# Properties predicted by machine learning for materials that may not exist

Crystal & Symmetry & Theory & Optical reflectivity R at 650 nm [%] \\
\hline
tetragonal ordered Ga$_{0.5}$Al$_{0.5}$ & I4$_1$/amd & ML-DFT-r2SCAN & 90.8 \\